Surrogate-model predictions for materials that may not exist (not calculations).

[ML-r²SCAN+rVV10 with HSE06 band edges] CuAu(101) on MgF2(110) (rutile structure): n-type SBH = 3.2 eV
[ML-r²SCAN+rVV10 with HSE06 band edges] NiAl (110)/scheelite-structured CaMoO4 (112) interface: n-type SBH = 0.6 eV
[ML-r²SCAN+rVV10 with HSE06 band edges] Sc (0001)/ZrO2 (110) (polar orthorhombic hafnia type) interface: n-type SBH = 0.9 eV
[ML-r²SCAN+rVV10 with HSE06 band edges] Au (111)/M′-fergusonite-structured YTaO4 (010) interface: n-type SBH = 1.9 eV